A fitted model's guesses for known or invented materials

Calculations on monolayer SnS on ZrC(100) with ML-r²SCAN+rVV10 yield an unrelaxed separation energy per unit area of 0.91 J/m^2. Calculations on the Tl(10-10)/1L-BiOI junction with ML-r²SCAN+rVV10 yield an unrelaxed separation energy per unit area of 0.32 J/m^2. Calculations on the Fe(110)/1L-PdSe2 junction with ML-r²SCAN+rVV10 yield an unrelaxed separation energy per unit area of 3.82 J/m^2. With ML-r²SCAN+rVV10, we obtain for monolayer antimonene on NiSi2(110) an unrelaxed separation energy per unit area of 0.64 J/m^2. With ML-r²SCAN+rVV10, we obtain for the Al(111)/1L-WSSe (S side down) junction an unrelaxed separation energy per unit area of 0.39 J/m^2. Calculations on monolayer α-In2Se3 (tetrahedral In down) on Ru(11-20) with ML-r²SCAN+rVV10 yield an unrelaxed separation energy per unit area of 4.91 J/m^2. With ML-r²SCAN+rVV10, we obtain for the VN(100)/1L-HfS2 junction an unrelaxed separation energy per unit area of 0.75 J/m^2. With ML-r²SCAN+rVV10, we obtain for the Rh(111)/1L-MoSSe (S side down) junction an unrelaxed separation energy per unit area of 1.65 J/m^2. Calculations on the Ti3C2Cl2/1L-MoSSe (S side down) junction with ML-r²SCAN+rVV10 yield an unrelaxed separation energy per unit area of 0.29 J/m^2. Calculations on the Fe(110)/1L-TiS3 junction with ML-r²SCAN+rVV10 yield an unrelaxed separation energy per unit area of 3.70 J/m^2. Calculations on the Os(0001)/1L-GaSe junction with ML-r²SCAN+rVV10 yield an unrelaxed separation energy per unit area of 0.98 J/m^2. Calculations on the AuIn2(111)/1L-SnS junction with ML-r²SCAN+rVV10 yield an unrelaxed separation energy per unit area of 0.59 J/m^2. Calculations on monolayer Sb2Te3 on Ti2CCl2 with ML-r²SCAN+rVV10 yield an unrelaxed separation energy per unit area of 0.22 J/m^2. With ML-r²SCAN+rVV10, we obtain for the TiC(100)/1L-WSi2N4 junction an unrelaxed separation energy per unit area of 0.40 J/m^2. Calculations on the NiSi2(110)/1L-α-In2Se3 (octahedral In down) junction with ML-r²SCAN+rVV10 yield an unrelaxed separation energy per unit area of 0.71 J/m^2. Calculations on monolayer Bi2Se3 on graphite with ML-r²SCAN+rVV10 yield an unrelaxed separation energy per unit area of 0.27 J/m^2.